Surrogate-model predictions

monoclinic ZrO2 in P21/c, #14, complex formed by a scandium dopant on a zirconium site and the oxygen self-interstitial (Sc_Zr–O_i); ML-HSE06 (remark: shallow levels aren't counted); (0/−) level relative to the valence band maximum: 1.3 eV